Calculated results with some random noise added

Calculations on Ag in interstitial configuration in the +1 charge state in Ge (diamond-cubic) with approximate r2SCAN yield a migration barrier (in all three dimensions) of 0.01 eV. With approximate r2SCAN, we obtain for He(i) in Al (fcc) an activation energy for migration (in all three dimensions) of 0.19 eV. With approximate r2SCAN, we obtain for Fe_Y with a neighbouring V_Y in charge state -3 in Y2O3 (Ia-3) (bixbyite, unpaired electrons: 5) a hopping barrier for long-range diffusion (in all three dimensions) of 2.14 eV. With approximate r2SCAN, we obtain for Ti in interstitial configuration with charge +4 in Ga2O3 (β-phase) a migration enthalpy (along [0 0 1]) of 0.83 eV. Calculations on Ru interstitial, q = +2 in TiO2 (I41/amd) (anatase) with approximate r2SCAN yield a migration barrier (in all three dimensions) of 1.71 eV. Calculations on vacancy-mediated Ti_Ni (V_Ni partner) in NiSi2 (Fm-3m) (fluorite-type) with approximate r2SCAN (remark: In r2SCAN the search met a form with two or more host atoms on other elements' sites, 1.3 eV under the path's top; The r2SCAN search in 96 sites also met a path whose top is at only about 2.2 eV) yield an activation energy for migration (at least along [1 0 1]) of 2.83 eV. Calculations on Cl migration by the interstitial mechanism in WSe2 (P63/mmc) (bulk 2H, charge -1) with approximate r2SCAN (remark: r2SCAN's barrier changed by -0.29 eV from the smaller supercell to the larger, so it may not be converged in the cell's size) yield a migration barrier (within the (0 0 1) plane) of 1.27 eV. Calculations on diffusing Ga interstitials in the +3 charge state in BeO (P63mc) (wurtzite) with approximate r2SCAN yield a rate-limiting migration barrier (within the (0 0 1) plane) of 1.86 eV. With approximate HSE06, we obtain for N on interstitial sites in charge state -1 in Cu2O (cuprite) (remark: At the lowest form the closed shell isn't the lowest electronic state; In HSE06 the form with 2 unpaired electrons is 0.26 eV lower, and its own barrier is 1.32 eV) a migration enthalpy (in all three dimensions) of 1.3 eV. With approximate r2SCAN, we obtain for B_Si bound to a nearest-neighbour Si vacancy, q = -2 in SiC (P63mc) (4H, unpaired electrons: 3) a hopping barrier for long-range diffusion (within the (0 0 1) plane) of 3.16 eV. With approximate r2SCAN, we obtain for Pd migration by the interstitial mechanism in LiTaO3 (R3c) (rhombohedral, charge 0) (remark: In r2SCAN a form with the displaced host atom further from the guest, or the host further rearranged, lies up to 0.4 eV below the lowest compact form) a migration enthalpy (within the (0 0 1) plane) of 0.69 eV. With approximate HSE06, we obtain for Si interstitial carrying total charge +4 in Hf0.5Zr0.5O2 in hafnia's polar orthorhombic form, with Hf and Zr in alternate (001) planes a migration enthalpy (along [1 0 0]) of 2.25 eV. Calculations on interstitial K in the +1 charge state in BN (zinc-blende) with approximate HSE06 yield a migration enthalpy (in all three dimensions) of 1.61 eV. Calculations on C in interstitial configuration in the +4 charge state in YF3 (Pnma) (orthorhombic) with approximate r2SCAN yield a rate-limiting migration barrier (along [0 1 0]) of 2.29 eV. Calculations on the interstitial Mo atom [+6] in La2O3 (P-3m1) (hexagonal) with approximate r2SCAN yield a migration enthalpy (within the (0 0 1) plane) of 1.2 eV. Calculations on mobile interstitial B carrying total charge -1 in C (diamond-cubic, unpaired electrons: 2) with approximate HSE06 yield a hopping barrier for long-range diffusion (in all three dimensions) of 3.9 eV. Calculations on Fe in interstitial configuration with charge +2 in InGaZnO4 (ordered crystalline, unpaired electrons: 4) with approximate r2SCAN yield an energy barrier for diffusion (excluding formation) (along [0 1 0]) of 0.39 eV. With approximate HSE06, we obtain for interstitial As, q = +1 in ZnSe (zinc-blende) a rate-limiting migration barrier (in all three dimensions) of 0.3 eV. With approximate r2SCAN, we obtain for the interstitial N atom in charge state -1 in MoS2 (P63/mmc) (bulk 2H) a rate-limiting migration barrier (within the (0 0 1) plane) of 2.06 eV. Calculations on Fe migration by the interstitial mechanism in SiGe (F-43m) (ordered zinc-blende, charge +1, unpaired electrons: 3) with approximate r2SCAN (remark: The search reached its limit of time before it had tried every likely hop, so a lower path is likelier than usual) yield a migration barrier (in all three dimensions) of 0.8 eV. Calculations on the +1 state of the Ga interstitial in BAs (zinc-blende) with approximate r2SCAN (remark: r2SCAN's barrier changed by -0.38 eV from the smaller supercell to the larger, so it may not be converged in the cell's size; In r2SCAN a form with the displaced host atom further from the guest, or the host further rearranged, lies up to 0.8 eV below the lowest compact form; The lowest form's or the saddle's largest moves, in the smaller cell and then in HSE06, add up to over 0.8 Å, so HSE06's value is less sure) yield an energy barrier for diffusion (excluding formation) (in all three dimensions) of 1.02 eV. Calculations on Hf on interstitial sites in charge state 0 in GaP (F-43m) (zinc-blende, unpaired electrons: 2) with approximate r2SCAN yield a migration energy (in all three dimensions) of 1.82 eV. Calculations on the interstitial Fe atom with charge 0 in Si (Fd-3m) (diamond-cubic, unpaired electrons: 2) with approximate HSE06 yield a long-range migration barrier (in all three dimensions) of 0.87 eV. Calculations on Hf_Ga bound to a nearest-neighbour Ga vacancy with charge -2 in zinc-blende GaSb with approximate HSE06 (remark: At the lowest form or the saddle a carrier is only weakly bound, and spreads over much of the supercell) yield a long-range migration barrier (in all three dimensions) of 1.9 eV.